ClSO4 (space group Pnma) | ML-r²SCAN | compression modulus: 13 GPa
tetragonal CaThP2 (space group I4_1/amd) | ML-r2SCAN+rVV10 | compression modulus: 78 GPa
tetragonal Mg2PtIn8 (space group P4/mmm) | ML-r²SCAN | compression modulus: 55 GPa
cubic ScAu3 (space group Pm-3m) | ML-r²SCAN | compression modulus: 136 GPa
monoclinic Y2ThNi2 (space group C2/m) | ML-r²SCAN | compression modulus: 66 GPa
tetragonal BaCu4Ir3 (space group P4/mmm) | ML-r²SCAN | compression modulus: 117 GPa
cubic Li2PtAu (space group F-43m) | ML-r²SCAN | compression modulus: 97 GPa
orthorhombic Cs2MgSiO4 (space group Cmc2_1) | ML-r2SCAN+U | compression modulus: 44 GPa
FrCoCl3 (space group C2/m) | ML-r2SCAN+U | compression modulus: 16 GPa
hexagonal VRhGa (space group P-62m) | ML-r²SCAN | compression modulus: 183 GPa
tetragonal Y2MgNi (space group P4/mmm) | ML-r²SCAN | compression modulus: 55 GPa
Sr2Y2Se5 (space group P4/mmm) | ML-r²SCAN | compression modulus: 51 GPa